Estimated by a model fitted to DFT

monoclinic HfO₂ [P2₁/c], Cr interstitial paired with a N-on-O substitution (Crᵢ–N_O)
functional: ML-HSE06
remark: shallow levels aren't counted
(3+/2+) CTL above the VBM: 1.59 eV

HfO₄Zr [Pc], Li interstitial paired with a Fe-on-Hf substitution (Liᵢ–Fe_Hf), modeled as an ordered alloy
functional: ML-estimated HSE06
remark: shallow levels aren't counted
(3+/2+) CTL above the VBM: 0.37 eV